ML estimates for materials that may not exist (not calculations):

We ran ML-r2SCAN+U on orthorhombic CoNiF₇ [Imma, no. 74] and found that its predicted band-gap energy is 0.96 eV. We ran ML-RPBE on the (100) face of orthorhombic Sn₃Pb₅Rb₂ [Cmmm, no. 65] and found that its adsorption energy of atomic oxygen at the GGA-RPBE level is 0.36 eV. When Rh₂Si in contact with ZnO (101̄0) is calculated with ML-r2SCAN, the γ_int is 1.25 J m⁻². When cubic Co₈Fe₁₃Ge₂C₆ [Fm3̄m, no. 225] is calculated with ML-r2SCAN, the predicted band-gap energy is 0.00 eV. When the (001) face of tetragonal AgIn₅LaP₂ [P4/mmm, no. 123] is calculated with ML-r2SCAN, the electron work function is 4.08 eV. We ran ML-DD-RSH-CAM on Te vacancy in MgCdTeSe [R3m] (remark: further charges may be stable) and found that its ε(0/−1) − Ev is 2.12 eV. We ran ML-PBEsol on Sr2EuUO6 [P21/c] and found that its E_form is -3.16 eV atom⁻¹. When In0.625Ga0.375As0.25P0.75/In0.4375Al0.5625As on InP(001) is calculated with ML-HSE06 + spin-orbit coupling (remark: this method failed a lab check), the valence band offset Ev(In₀.₆₂₅Ga₀.₃₇₅As₀.₂₅P₀.₇₅) − Ev(In₀.₄₃₇₅Al₀.₅₆₂₅As) is 0.07 eV. We ran ML-r2SCAN+rVV10 on a dilute Y solute in Sb [R-3m] and found that its enthalpy of dissolution of the solute from its elemental form is -1.10 eV. When monolayer BiOI on graphite is calculated with ML-r2SCAN+rVV10 with HSE06 band edges (remark: this method failed a lab check), the Schottky barrier Φn is -0.15 eV. We ran ML-r2SCAN+rVV10 on cubic AgFr₂SbBr₆ [Fm3̄m, no. 225] and found that its hole effective mass mp* is 0.36 mₑ. We ran ML-r2SCAN+rVV10 on a learned potential's paths on S migration by the vacancy mechanism in Ag2TeS [P21] (charge: -2, path: the easiest) and found that its migration barrier Em is 0.73 eV. When Ni3Ge on SiGe(001) is calculated with ML-r2SCAN, the γ_int is 0.61 J m⁻². We ran ML-HSE06 + spin-orbit coupling on AlAs0.875P0.125/In0.8125Ga0.1875As on GaAs(001) (remark: this method failed a lab check) and found that its valence band offset Ev(AlAs₀.₈₇₅P₀.₁₂₅) − Ev(In₀.₈₁₂₅Ga₀.₁₈₇₅As) is -0.88 eV. When the Au (110)–monolayer PtS₂ interface is calculated with ML-r2SCAN+rVV10, the unrelaxed W_sep is 0.92 J m⁻². We ran ML-r2SCAN with HSE06's shift on a-Ge₃₇Te₁₄S₄₉ (remark: a learned potential made the glass; this method failed a lab check) and found that its predicted Eg (Tauc) is 1.28 eV. We ran ML-r2SCAN with HSE06 band edges on the V_S defect in rhombohedral Re₃W₃InS₈ [R3, no. 146] (in the growth that favours it most) (remark: further charges may be stable) and found that its ΔHf (EF = E_VBM + Eg/2) is 2.16 eV. When C3H7N4F [C2/c] is calculated with ML-r2SCAN+rVV10, the hole effective mass mp* is 5.8 mₑ. We ran ML-r2SCAN+rVV10 with HSE06 band edges on the Rh (111)–monolayer HfS₂ interface (remark: this method failed a lab check) and found that its Schottky barrier Φn is 0.55 eV. When amorphous 79.5SiO₂·12Y₂O₃·8.4Al₂O₃ is calculated with ML-r2SCAN (remark: a learned potential made the glass), the predicted band gap including tail states is 4.74 eV. We ran ML-r2SCAN on the (100) surface of Sr4Hg3Tl [I4/mmm] and found that its surface energy per unit area is 0.57 J m⁻². When amorphous Y65P21N14 oxide is calculated with ML-r2SCAN+rVV10 (remark: a learned potential made the glass), the ΔEf is -3.40 eV atom⁻¹. When CaPd2Ir [R-3m] is calculated with ML-r2SCAN, the ωp is 3.57 eV. We ran ML-r2SCAN on tetragonal Zn₄Au₃PdSr₂ [P4̄m2, no. 115] and found that its bulk elastic modulus is 75 GPa. When the Sb (011̄2)–monolayer SnS₂ interface is calculated with ML-r2SCAN+rVV10 with HSE06 band edges (remark: this method failed a lab check), the Schottky barrier Φn is 0.23 eV. When Co₇₄Fe₂₀B₆ metallic glass is calculated with ML-r2SCAN (remark: a learned potential made the glass; the modulus is about 15% above a fully relaxed glass's), the tensile modulus is 157 GPa. We ran ML-r2SCAN on Bi at infinite dilution in aluminum and found that its enthalpy of dissolution of the solute from its elemental form is 1.92 eV. When orthorhombic MoRb₂Se₄ [Pnma, no. 62] is calculated with ML-r2SCAN+rVV10, the E_form is -1.00 eV atom⁻¹. We ran ML-r2SCAN+rVV10 on the (112) face of tetragonal Ag₂Li₃CsSb₂ [P4̄m2, no. 115] and found that its VBM depth below vacuum is 3.52 eV. We ran ML-r2SCAN on amorphous Cr59Y23Hf11Al7 oxide (remark: a learned potential made the glass) and found that its static dielectric constant is 13.6. When monoclinic Zn₂Ce₂AsPS₂ [P2₁, no. 4] (at 300 K) is calculated with ML-r2SCAN, the isotopically pure lattice thermal conductivity is 2.79 W/m·K. When Sc2HfAl [P4/mmm] is calculated with ML-r2SCAN, the modulus of elasticity in shear is 50 GPa.